Estimates for ideal, clean interfaces

At the ML-r²SCAN+rVV10 level, cubic ZrN(100) on a fcc Pb(100) substrate shows a W$_{sep}$ of 1.16 J/m².
At the ML-r²SCAN+rVV10 level, hexagonal MgB$_2$(10$\bar{1}$1) on a hexagonal LaCu$_2$(10$\bar{1}$1) substrate shows a W$_{sep}$ of 2.27 J/m².